Calculated results with some random noise added

approximate HSE06 run on 3C-SiC, single C vacancy as a nearest neighbour of the P-on-Si substitution finished: location of ε(+3/+2) above the valence band edge = 1.11 eV
approximate HSE06 run on h-BN in P63/mmc, Al_B substitutional defect in the first coordination shell of B occupying one N site finished: thermodynamic +1/0 level above the valence band = 1.73 eV
approximate HSE06 run on zinc-blende GaAs in F-43m, N_As-Si_Ga complex finished: thermodynamic charge transition level (+1/-1) from the valence band = 1.35 eV
approximate HSE06 run on cubic In2O3, C_O-Zr_In complex (remark: the host may rearrange around C_O–Zr_In(+5); C_O–Zr_In(+5) may not be converged; C_O–Zr_In(+2) has rearranged away from the named sites) finished: thermodynamic +5/+2 level above the valence band = 2.04 eV
approximate HSE06 run on cubic ZnS, Al at a Zn site next to a vacant Zn site (remark: the host may rearrange around Al_Zn–v_Zn(+1)) finished: +1/-1 level, VBM-referenced = 0.68 eV
approximate HSE06 run on rock-salt MgO, Ti substituting for Mg and substitutional F on the O site on neighbouring sites finished: +1/0 ionization level above the VBM = 5.74 eV
approximate HSE06 run on monoclinic ZrO2 in P21/c, Sr in place of one Zr atom beside C replacing an O atom finished: thermodynamic charge transition level (+2/0) from the valence band = 3.08 eV
approximate HSE06 run on crystalline InGaZnO4, with Ga and Zn ordered in rows, Li_Zn-Zn_Ga pair finished: ε(+1/0) above the valence band maximum = -0.07 eV
approximate HSE06 run on hexagonal La2O3, Hf on La's site next to a vacancy of O finished: (+2/+1) level measured from the valence band maximum = 3.71 eV
approximate HSE06 run on α-quartz SiO2 in P3221, substitutional P on the Si site in the first coordination shell of substitutional Mg on the Si site finished: transition level above valence band (0/-1) = 2.08 eV
approximate HSE06 run on rhombohedral perovskite LaAlO3, nearest-neighbour pair of the O monovacancy and H at an interstitial site (remark: the atom fills the vacancy) finished: E(+3/+1) − E_VBM = 1.93 eV
approximate HSE06 run on silicon, complex of Se replacing a Si atom and a Zn_Si substitution (remark: at or just beyond a band edge in HSE06) finished: E(0/-1) − E_VBM = 1.46 eV
approximate HSE06 run on β-Si3N4 in P63/m, Ge at a site normally held by Si paired with the Mg_Si substitutional defect at nearest-neighbour distance (remark: Ge_Si–Mg_Si(-2) is lower with its parts further apart) finished: -1/-2 thermodynamic level (from VBM) = 1.48 eV
approximate HSE06 run on wurtzite AlN, Y on the Al site next to a N interstitial finished: transition level for -1/-3 relative to the VBM = 4.46 eV
approximate HSE06 run on wurtzite BeO, vacancy of O next to a vacancy of O (remark: v_O–v_O(-4) may not be converged) finished: -2/-4 level, VBM-referenced = 8.84 eV
approximate HSE06 run on β-Ga2O3, first-neighbour pair formed by a single N atom replacing O and substitutional F on the O site finished: +2/+1 level, VBM-referenced = 0.93 eV
approximate HSE06 run on α-Al2O3, nearest-neighbor pair of zirconium in place of one aluminum atom and a titanium atom occupying an aluminum site finished: thermodynamic charge transition level (+1/0) from the valence band = 4.86 eV
approximate HSE06 run on wurtzite GaN, Li_Ga substitution paired with Mg replacing a Ga atom finished: transition level above valence band (-2/-3) = 1.64 eV
approximate HSE06 run on Cu2O in Pn-3m, copper vacancy beside the copper vacancy (remark: the host may rearrange around v_Cu–v_Cu(-1)) finished: ε(-1/-2) above the valence band maximum = 0.58 eV
approximate HSE06 run on HfZrO4 in Pc, vacant O site beside a vacant Hf site, an ordered alloy finished: transition level above valence band (-2/-3) = 5.36 eV
approximate HSE06 run on CuAu-I ordered InGaAs2 in P-4m2, substitutional Si on the Ga sublattice next to a missing Ga atom, an ordered alloy (remark: Si_Ga–v_Ga(-2) can rearrange into a lower defect; Si_Ga–v_Ga can rearrange into a lower defect) finished: transition level above valence band (-1/-2) = 0.35 eV
approximate HSE06 run on polar orthorhombic HfO2, complex of La on the Hf site and Si replacing a Hf atom (remark: some electrons of La_Hf–Si_Hf(-3) may be the host's own) finished: ε(-1/-3) above the valence band maximum = 5.38 eV
approximate HSE06 run on bixbyite Sc2O3, N on the O site beside a Mg atom occupying a Sc site finished: -1/-2 charge-state transition energy above the VBM = 2.63 eV
approximate HSE06 run on ZnTe in F-43m, nearest-neighbor pair of a V_Zn vacancy and the Zn vacancy (remark: the host may rearrange around v_Zn–v_Zn(0); v_Zn–v_Zn can rearrange into a lower defect) finished: 0/-2 ionization level above the VBM = 0.4 eV
approximate HSE06 run on sinoite (Si2N2O), vacancy on the Si site beside substitutional O on the N sublattice (remark: O_N–v_Si can rearrange into a lower defect) finished: transition level above valence band (+1/0) = 1.68 eV
approximate HSE06 run on zinc-blende ZnSe, Li_Zn-V_Zn pair (remark: Li_Zn–v_Zn can rearrange into a lower defect) finished: -1/-2 charge-state transition energy above the VBM = 1.12 eV
approximate HSE06 run on anatase TiO2, vacant Ti site beside a missing O atom (remark: the host may rearrange around v_O–v_Ti(+1)) finished: transition level above valence band (+1/-2) = 1.57 eV
approximate HSE06 run on bulk 2H-WS2, C_S substitution finished: E(-1/-2) − E_VBM = 1.87 eV
approximate HSE06 run on zinc-blende AlAs in F-43m, vacancy on the Al sublattice immediately neighbouring the As vacancy finished: energy of the +1/0 transition above the valence band top = 0.49 eV
approximate HSE06 run on zinc-blende CdTe in F-43m, indium replacing a cadmium atom next to a vacancy on the cadmium site finished: ε(+1/-1) above the valence band maximum = 0.06 eV
approximate HSE06 run on hafnon, HfSiO4, N on the O site finished: +2/+1 level, VBM-referenced = 1.18 eV
approximate HSE06 run on cubic Y2O3 in Ia-3, complex of substitutional aluminum on the yttrium sublattice and a Zr_Y substitution finished: thermodynamic charge transition level (+1/0) from the valence band = 4.39 eV